Surrogate-model predictions

ferroelectric orthorhombic HfO₂, hafnium-site barium paired with hafnium-site aluminum; ML-predicted HSE06; E_bind for neutral defects (> 0 is attractive): 1.67 eV
alpha-quartz SiO₂, silicon-site beryllium paired with silicon-site arsenic; estimated HSE06; E_bind for Fermi level in the middle of the gap (> 0 is attractive): 2.58 eV
alpha-Al₂O₃ in R3̄c, interstitial manganese paired with interstitial hydrogen; estimated HSE06; E_bind for (Hᵢ–Mnᵢ)²⁺ formed from Hᵢ⁺ + Mnᵢ⁺ (> 0 is attractive): 0.21 eV
wurtzite ZnO, zinc-site phosphorus paired with zinc-site sodium; surrogate HSE06; E_bind for (Na_Zn–P_Zn)⁰ formed from Na_Zn⁻ + P_Zn⁺ (> 0 is attractive): 0.81 eV
diamond-cubic Ge, substitutional tellurium paired with substitutional tellurium; surrogate HSE06; E_bind for Fermi level at the conduction band minimum (> 0 is attractive): -0.13 eV
diamond cubic Si in Fd-3m, B on Si's site next to interstitial vanadium (V, which isn't a vacancy); ML-estimated HSE06; E_bind for Fermi level in the middle of the gap (> 0 is attractive): 0.82 eV
α-GaN, interstitial fluorine paired with gallium-site tantalum; ML-predicted HSE06; E_bind for Fermi level in the middle of the gap (> 0 is attractive): 1.32 eV
InGaZnO₄ in P2/m, gallium-site silicon paired with indium-site cadmium, long-range-ordered alloy; estimated HSE06; E_bind for Fermi level in the middle of the gap (> 0 is attractive): 0.43 eV